Estimates, from a fitted model

For each compound: ML-estimated thermal conductivity λ [W/(cm K)]; ML-estimated θ_D [K]
MgSiN₁.₉₄Nb₀.₀₆Yb₀.₀₂O₀.₀₃ is 0.153 810
AgRbSe is 0.0088 180
KY3ErF13 is 0.0209 380
In₂HgH₃Se₃I₄ is 0.0065 120
K₃TiBr₇ is 0.00501 140
Zr₀.₈Re₀.₂Br₃.₁ is 0.0076 130
BaCo₁₀P₆ is 0.0292 450
AgLuSO is 0.0177 250